| compound | space group | functional | linear spin-splitting coefficient of the conduction band [eV Å] |
|---|---|---|---|
| Ra2F2Cl | P-1 | ML-r2SCAN+SOC | 0.000 |
| K₉Rb₃Sn₃GeO₁₄ | P3̄, No. 147 | ML-r2SCAN+SOC | 0.000 |
| NaMnSO4F2 | P-1 | ML-r2SCAN+SOC | 0.000 |
| CaAgAs | Pnma | ML-r2SCAN+SOC | 0.000 |
| C₁₀H₈Cl₂SnN₂S₂ | C2/c, No. 15 | ML-r2SCAN+SOC | 0.000 |
| BaV₂O₆ | C2/m, No. 12 | ML-r2SCAN+SOC | 0.000 |
| AgLaSe₂ | P4̄m2, No. 115 | ML-r2SCAN+SOC | 0.071 |
| Mg₄TeSeBr₂Cl₈F₂ | I4/m, No. 87 | ML-r2SCAN+SOC | 0.000 |
| Si₁₃H₉N₅O₅Zn | C2/c, No. 15 | ML-r2SCAN+SOC | 0.000 |
| CaYMnTe3 | P21/m | ML-r2SCAN+SOC | 0.000 |
| AlLiP3O2N5 | P21/c | ML-r2SCAN+SOC | 0.000 |
| SrAuYSe₃ | Cmcm, No. 63 | ML-r2SCAN+SOC | 0.000 |
| C28H16Mn2GeN12 | P-1 | ML-r2SCAN+SOC | 0.000 |
| Na₄HgPt₂Se₇ | Pna2₁, No. 33 | ML-r2SCAN+SOC | 0.148 |
| Na2MgInF7 | Pnma | ML-r2SCAN+SOC | 0.000 |
| NaLi₃Pt₂I₁₂ | P3̄1m, No. 162 | ML-r2SCAN+SOC | 0.000 |
| C₁₂H₂₀ClN₅ | P1̄, No. 2 | ML-r2SCAN+SOC | 0.000 |
| Rb₃LaAc₂S₆ | C2/m, No. 12 | ML-r2SCAN+SOC | 0.000 |
| Cs₃RbSrCa₃Br₁₂ | P1̄, No. 2 | ML-r2SCAN+SOC | 0.000 |
| Ba₅V₃O₁₂Br | P6₃/m, No. 176 | ML-r2SCAN+SOC | 0.000 |
| CsTa(BO3)2 | C2/c | ML-r2SCAN+SOC | 0.000 |
| Cs₅Li₃Bi₂F₁₄ | R3m, No. 160 | ML-r2SCAN+SOC | 0.199 |
| Rb₂CsGaP₂ | Ibam, No. 72 | ML-r2SCAN+SOC | 0.000 |
| C10H17I5ORuTe2 | P-1 | ML-r2SCAN+SOC | 0.000 |
| C₉H₁₄Cl₄ | P1̄, No. 2 | ML-r2SCAN+SOC | 0.000 |
| Rb₃CdB₅O₁₀ | P2₁/c, No. 14 | ML-r2SCAN+SOC | 0.000 |
| Sr₃CdTi₂O₈ | P2₁, No. 4 | ML-r2SCAN+SOC | 0.070 |
| YWSe₃ | P2₁/c, No. 14 | ML-r2SCAN+SOC | 0.000 |
| Ba3CdTa2O9 | P-3m1 | ML-r2SCAN+SOC | 0.000 |
| Rb2CsAg3As2 | P-1 | ML-r2SCAN+SOC | 0.000 |
| Ba2MgIrO6 | P-3m1 | ML-r2SCAN+SOC | 0.000 |
| LuInBr₂O₇ | P4̄2m, No. 111 | ML-r2SCAN+SOC | 0.106 |